Estimates for ideal, clean interfaces

| Crystal | Method | Remark | Ideal work of separation [J/m²] |
|---|---|---|---|
| MoP(10-10)/cubic GaN(100) | surrogate r2SCAN+rVV10 | this method failed a lab check: work of separation | 3.39 |
| P63/mmc Ru(0001) on Fm-3m NaBr(110) | surrogate r2SCAN+rVV10 | this method failed a lab check: work of separation | 0.74 |